K3RbI4O16 (space group F-43m) by ML-r²SCAN => r2SCAN band gap without spin-orbit coupling 2.6 eV
In4PH4I5 (space group P-4) by ML-r²SCAN => r2SCAN band gap without spin-orbit coupling 2.0 eV
CaCF (space group C2/m) by ML-r²SCAN => r2SCAN band gap without spin-orbit coupling 3.8 eV
BaScO2F (space group R3m) by ML-r²SCAN => r2SCAN band gap without spin-orbit coupling 4.4 eV
LiMgRhH6 (lithium magnesium rhodium hydride) (space group P-43m) by ML-r²SCAN => r2SCAN band gap without spin-orbit coupling 3.3 eV
BiSc2SbO8 (space group Cmmm) by ML-r²SCAN => r2SCAN band gap without spin-orbit coupling 1.0 eV
Sr2ZrO4 (space group C2/m) by ML-r²SCAN => r2SCAN band gap without spin-orbit coupling 3.8 eV
BaLi2Ca4In2Br2Cl12 (space group Pmm2) by ML-r²SCAN => r2SCAN band gap without spin-orbit coupling 3.5 eV